ML estimates for known or invented materials (not calculations):

compound & space group & system & theory & ionization potential [eV] \\
\hline
(001)-oriented triclinic Al$_4$AgRhSe$_2$O$_{14}$ surface & P-1 & - & ML-r²SCAN & 5.18 \\
HfGa2O5 & Amm2 & (100) surface & ML-r²SCAN & 7.09 \\